compound	functional	remark	unrelaxed work of separation [J/m²]
crystalline Ti$_{3}$V in contact with HfO$_{2}$, interfacial oxygen 7 nm⁻²	ML-DFT (r2SCAN)	a learned potential made the glass	3.51